Rough figures, taken from calculations and perturbed at random.

The grain boundary segregation free energy that approximate r2SCAN meta-GGA assigns to the Pt impurity in Ag at T = 450 K is about 0.1 eV.
According to approximate r2SCAN meta-GGA, the lowest total energy found for defects 4.44 Å apart minus that of the nearest pair in the +1 charge state for a V(S)-Cl(S) pair in 2H-WS2 (P6_3/mmc) equals 0.02 eV.
Note on migration of the S(O)–V(O) pair in θ-Al2O3 (neutral) (remark: At the highest saddle the closed shell isn't the lowest electronic state): upper limit on E_mig for (1 0 0) in-plane diffusion with approximate r2SCAN meta-GGA is 5.8 eV.
We consider a substitutional Mg impurity (Ga or In site) at the In0.25Ga0.75As/GaAs(001) interface (1.56×10¹⁴ cm⁻²), for which the approximate HSE06 hybrid DFT energy of partitioning from GaAs into In0.25Ga0.75As is -0.31 eV.
Within approximate PBE0, the (0/+1) donor level above the valence band for the point defect Y(La) in hexagonal La2O3 (P-3m1) comes to about 0.7 eV.
Estimated solute-vacancy binding energy (positive = attractive) for migration of the Co(Ag)–V(Ag) pair in Ag (approximate r2SCAN meta-GGA): 0.02 eV.
In approximate r2SCAN meta-GGA, the formation energy ΔE_f per vacancy associated with migration of the Sn(Ta)–V(Ta) pair in bcc Ta is 2.72 eV.
With exchange and correlation described by approximate r²SCAN+rVV10, the ideal work of separation (W_sep) for trinickel diselenide (01-12) [R32] on a SrZrN2(10-14) [R-3m] substrate (remark: this method failed a lab check: work of separation) is 1.31 J/m².
Using approximate HSE06 hybrid DFT, we find that the highest solute-jump saddle-point energy E_sp for Al migration by the vacancy mechanism in CaF2 (Fm-3m, fluorite-type, on Ca's site, paired with a vacancy of Ca, charge -1) is about 1.59 eV.
As for C on O's site next to C on O's site in HfO2 (Pca21) (remark: the host may rearrange around C_O–C_O(+8); C_O–C_O(+8) may not be converged; the host may rearrange around C_O–C_O(+6); C_O–C_O(+6) may not be converged; a level of C_O–C_O may be missing), the (+6/+8) transition level below the conduction band with approximate HSE06 hybrid DFT comes out at about 4.93 eV.
